| Formula | Space group | Method | Optical dielectric constant (real part, 633 nm) |
|---|---|---|---|
| Y2AuN | P63/mmc | ML-DFT-r2SCAN | 0.8 |
| Y₅Ho₁₅BSe₃ | Fmm2 | ML-DFT-r2SCAN | 0.0 |
| Ta₄Nb₃Cr | P4/mmm | ML-DFT-r2SCAN | -1.8 |
| CrNiPd₁₄ | Amm2 | ML-DFT-r2SCAN | -15.2 |
| Hf₂MoGe₂ | P4/mbm | ML-DFT-r2SCAN | 6.1 |
| Ba₂Pd₃In | P6₃/mmc | ML-DFT-r2SCAN | 0.6 |
| SrCu2Sn2 | C2/m | ML-DFT-r2SCAN | 4.2 |
| ScWSi₄ | Immm | ML-DFT-r2SCAN | 10.3 |